Estimated by a model fitted to DFT

A defect pair of oxygen on the nitrogen site and sulfur on the nitrogen site in beta-silicon nitride was studied in surrogate HSE06, where its binding energy (positive = bound) for (O_N-S_N)^× from O_N′ + S_N^• equals 1.32 eV.
Within estimated r2SCAN, silicon interstitial migration in cubic zinc sulfide in F-43m (zinc-blende, net charge 0) is found to have a migration barrier of 0.84 eV.
A defect pair of bromine on the oxygen site and a hafnium-site vacancy in ferroelectric orthorhombic hafnium oxide was studied in estimated HSE06 (remark: shallow levels aren't counted), where its double donor level (+2/+1) above Ev equals 1.09 eV.
Within ML-estimated HSE06, interstitial Li next to interstitial Li in diamond-cubic Ge in Fd-3m is found to have a binding energy (positive = bound) for (Li_i-Li_i)^× from Li_i^• + Li_i^• + 2 e⁻ of 0 eV.